Machine-learning estimates, not calculations

zinc-blende GaAs (F-43m), F on As's site next to Ta on Ga's site; estimated HSE06; binding energy (positive if they attract) (between neutral defects): 1.36 eV
3C-GaP, C_i-C_i complex; ML-HSE06; binding energy (positive if they attract) (Fermi level at the conduction band's bottom): 1.39 eV
Hf1 O4 Zr1 (Pc, No. 7), Lu_Zr-Ge_Hf complex, chemically ordered alloy; ML-predicted HSE06; binding energy (positive if they attract) (Fermi level at the host's own trapped hole's level): 0.3 eV
2H-MoS2, V_Mo-Sc_Mo complex; ML-HSE06; binding energy (positive if they attract) (Fermi level at the conduction band's bottom): -0.23 eV
monoclinic HfO2, Cu_i-Nb_Hf complex; estimated HSE06; binding energy (positive if they attract) (Nb_Hf(0) + Cu_i(+1) → Nb_Hf–Cu_i(+1)): 0.32 eV
zinc-blende ZnS (F-43m), interstitial H next to interstitial O; ML-estimated HSE06; binding energy (positive if they attract) (H_i(+1) + O_i(0) → H_i–O_i(+1)): 0.61 eV
monoclinic ZrO2, W_Zr-C_O complex; surrogate HSE06; binding energy (positive if they attract) (Fermi level at the conduction band's bottom): 0.12 eV
hexagonal GaN, Sr_Ga-Ge_Ga complex; surrogate HSE06; binding energy (positive if they attract) (Ge_Ga(+1) + Sr_Ga(0) → Ge_Ga–Sr_Ga(+1)): 0.28 eV
cubic BAs (F-43m, No. 216), Y_B-Ta_B complex; ML-predicted HSE06; binding energy (positive if they attract) (Ta_B(0) + Y_B(0) → Ta_B–Y_B(0)): 0.21 eV
wurtzite AlN (P63mc, No. 186), H_i-As_N complex; ML-estimated HSE06; binding energy (positive if they attract) (As_N(+1) + H_i(+1) → As_N–H_i(+2)): -0.18 eV
C (Fd-3m), B on C's site next to interstitial F; surrogate HSE06; binding energy (positive if they attract) (B_C(-1) + F_i(-1) + h⁺ → B_C–F_i(-1)): 0.28 eV
2H-WSe2 (P63/mmc), Hf on W's site next to Mo on W's site; ML-predicted HSE06; binding energy (positive if they attract) (between neutral defects): -0.05 eV
InGaZnO4 (P2/m), Ta on Zn's site next to a vacancy of Ga, an ordered alloy; surrogate HSE06; binding energy (positive if they attract) (Ta_Zn(+3) + v_Ga(-2) → Ta_Zn–v_Ga(+1)): 2.77 eV
Si-I, Li_i-Bi_Si complex; ML-estimated HSE06; binding energy (positive if they attract) (Fermi level at mid-gap): -0.36 eV
zincblende InP (F-43m, No. 216), V_P-Ca_In complex; estimated HSE06; binding energy (positive if they attract) (Fermi level at mid-gap): 0.82 eV
alpha-Al2O3 (R-3c), Zn on Al's site next to interstitial Fe; ML-estimated HSE06; binding energy (positive if they attract) (Zn_Al(-1) + Fe_i(+2) → Zn_Al–Fe_i(+1)): 1.29 eV
zincblende GaSb (F-43m, No. 216), Ti_Ga-S_Sb complex; estimated HSE06; binding energy (positive if they attract) (S_Sb(-1) + Ti_Ga(+1) → S_Sb–Ti_Ga(0)): 0.68 eV
diamond-cubic Ge, Sb_Ge-Cl_Ge complex; surrogate HSE06; binding energy (positive if they attract) (Cl_Ge(+1) + Sb_Ge(+1) → Cl_Ge–Sb_Ge(+2)): 0.69 eV
h-BN (P63/mmc, No. 194), Re_B-C_N complex; ML-HSE06; binding energy (positive if they attract) (between neutral defects): 3.07 eV
bixbyite In2O3, Na_i-F_i complex; ML-HSE06; binding energy (positive if they attract) (F_i(0) + Na_i(+1) → F_i–Na_i(+1)): 0.27 eV
hafnon (HfSiO4), Ti_Hf-Cl_O complex; ML-estimated HSE06; binding energy (positive if they attract) (between neutral defects): 3.73 eV
Mg1 O1 (Fm-3m, No. 225), V_Mg-C_O complex; ML-HSE06; binding energy (positive if they attract) (Fermi level at the conduction band's bottom): -1.42 eV
beta-Ga2O3 (C2/m), C on Ga's site next to interstitial F; ML-HSE06; binding energy (positive if they attract) (C_Ga(+1) + F_i(0) → C_Ga–F_i(+1)): 1.12 eV
alpha-quartz SiO2 (P3221, No. 154), complex formed by interstitial vanadium and a sulfur-for-oxygen substitution; estimated HSE06; binding energy (positive if they attract) (S_O(0) + vanadium_i(-1) → S_O–vanadium_i(-1)): 0.82 eV